Values estimated by a neural network for possibly hypothetical materials (not first-principles results).

formula, space group, system, functional, remark, result
Sr2Bi2O5, P21/m, Cl on O's site, ML-HSE06, further charges may be stable, (0/-1) charge transition level above the VBM 2.94 eV
film of a-Si₀.₈Mg₀.₂O₁.₈ on InGaAs₂, -, -, ML-r2SCAN with hybrid band edges, a learned potential made the glass; this method failed a lab check, ΔE_c (Si₀.₈Mg₀.₂O₁.₈ relative to InGaAs₂) 4.32 eV
Cs₂PdN₂O₄Cl₂, "Cmce, #64", -, ML-r²SCAN, -, G 6.6 GPa
"In₀.₃₁₂₅Al₀.₆₈₇₅As₀.₃₁₂₅Sb₀.₆₈₇₅–InAs₀.₁₂₅P₀.₈₇₅ heterointerface, coherently strained to (001)-oriented InP", -, -, ML-HSE06 + spin-orbit coupling, this method failed a lab check, conduction band lineup (InAs₀.₁₂₅P₀.₈₇₅ measured from In₀.₃₁₂₅Al₀.₆₈₇₅As₀.₃₁₂₅Sb₀.₆₈₇₅) -0.72 eV
UTlK₂Se₄, "P2/m, #10", "(102) facet, from the bulk band edges", ML-r²SCAN, -, valence band maximum below the vacuum level 4.24 eV
Ia-3 Lu2O3(110) on P21/c As2Se3(010), -, -, ML-r2SCAN+rVV10 with HSE06 band edges, -, valence band lineup (Lu₂O₃ measured from As₂Se₃) -1.30 eV
"orthorhombic PtGeSe(010) on tetragonal Sr₂TiO₄(001), coincidence cell 2", -, -, ML-r2SCAN+rVV10 with HSE06 band edges, -, valence band lineup (PtGeSe measured from Sr₂TiO₄) 0.02 eV
FrNaGa2H8, R-3, -, ML-HSE06, -, predicted band-gap energy 6.01 eV
Si3N4, P-43m, "interstitial Si, in the growth that favours it most", ML-r2SCAN with HSE06 band edges, further charges may be stable, formation energy with the Fermi level at midgap 6.84 eV
C₁₁H₁₆O₅, "P1̄, #2", "O interstitial migration, ion charge: 2, path: the easiest", ML-r2SCAN on a learned potential's paths, -, activation barrier for hopping 0.76 eV
AgIrEuH₆, "F4̄3m, #216", -, ML-r²SCAN, -, static k value 13.9
amorphous As83Mg17 oxide, -, -, ML-r²SCAN, a learned potential made the glass, formation energy per atom -1.99 eV per atom